| Formula | Method | Remark | Predicted Tauc gap [eV] |
|---|---|---|---|
| amorphous Nb76Cu20P4 oxide | ML-r2SCAN with HSE06's shift | a learned potential made the glass; this method failed a lab check | 3.97 |
| a-Si₀.₆₂B₀.₁₉Al₀.₁₉Ox | ML-r2SCAN with HSE06's shift | a learned potential made the glass; this method failed a lab check | 7.25 |
| amorphous Zr31Fe31La21Ta17 oxide | ML-r2SCAN with HSE06's shift | a learned potential made the glass; this method failed a lab check | 4.44 |
| a-Al₀.₄₆Hf₀.₄₃Ca₀.₁₁Ox | ML-r2SCAN with HSE06's shift | a learned potential made the glass; this method failed a lab check | 5.77 |
| a-TaSiTiOx (Ta:Si:Ti = 77:18:5) | ML-r2SCAN with HSE06's shift | a learned potential made the glass; this method failed a lab check | 4.70 |
| a-Mg-Si-B-O-N (cation ratio Mg:Si:B = 48:41:11, N/(N+O) = 0.18) | ML-r2SCAN with HSE06's shift | a learned potential made the glass; this method failed a lab check | 5.36 |
| amorphous Ba70Al30 oxide | ML-r2SCAN with HSE06's shift | a learned potential made the glass; this method failed a lab check | 4.25 |
| a-Ge–As–Se (22 at.% Ge, 21 at.% As and 57 at.% Se) | ML-r2SCAN with HSE06's shift | a learned potential made the glass; this method failed a lab check | 1.52 |
| a-Sr₀.₄₈B₀.₃₁Pb₀.₂₁Ox | ML-r2SCAN with HSE06's shift | a learned potential made the glass; this method failed a lab check | 3.45 |
| a-Zn–Te–S (20 at.% Zn, 53 at.% Te and 27 at.% S) | ML-r2SCAN with HSE06's shift | a learned potential made the glass; this method failed a lab check | 0.73 |
| a-Zn–Te–Se (20 at.% Zn, 53 at.% Te and 27 at.% Se) | ML-r2SCAN with HSE06's shift | a learned potential made the glass; this method failed a lab check | 0.77 |
| amorphous Ge18Sb10S52Te20 | ML-r2SCAN with HSE06's shift | a learned potential made the glass; this method failed a lab check | 1.40 |
| a-Si₀.₆₅Bi₀.₁₅Al₀.₁₁La₀.₀₉Ox | ML-r2SCAN with HSE06's shift | a learned potential made the glass; this method failed a lab check | 5.06 |
| amorphous Ag8Si58Te34 | ML-r2SCAN with HSE06's shift | a learned potential made the glass; this method failed a lab check | 0.62 |
| a-Zn₀.₅Ge₀.₂₉W₀.₂₁Ox | ML-r2SCAN with HSE06's shift | a learned potential made the glass; this method failed a lab check | 4.12 |
| a-Al–P–Te–Se (42 at.% Al, 17 at.% P, 24 at.% Te and 17 at.% Se) | ML-r2SCAN with HSE06's shift | a learned potential made the glass; this method failed a lab check | 1.67 |
| amorphous Al64Hf30Ba6 oxynitride with 5% N | ML-r2SCAN with HSE06's shift | a learned potential made the glass; this method failed a lab check | 5.21 |
| amorphous Sn16W10Se74 | ML-r2SCAN with HSE06's shift | a learned potential made the glass; this method failed a lab check | 1.27 |
| a-Si-Al-O-N (cation ratio Si:Al = 59:41, N/(N+O) = 0.67) | ML-r2SCAN with HSE06's shift | a learned potential made the glass; this method failed a lab check | 4.82 |
| amorphous Hf42Te39Zr19 oxide | ML-r2SCAN with HSE06's shift | a learned potential made the glass; this method failed a lab check | 3.99 |
| amorphous Si49Al34Hf17 oxide | ML-r2SCAN with HSE06's shift | a learned potential made the glass; this method failed a lab check | 6.21 |
| amorphous Si48In33Se19 | ML-r2SCAN with HSE06's shift | a learned potential made the glass; this method failed a lab check | 0.76 |
| amorphous Zr52Hf37Sc11 oxynitride with 47% N | ML-r2SCAN with HSE06's shift | a learned potential made the glass; this method failed a lab check | 3.11 |
| a-Te₀.₇₂Pb₀.₂₈Ox | ML-r2SCAN with HSE06's shift | a learned potential made the glass; this method failed a lab check | 3.56 |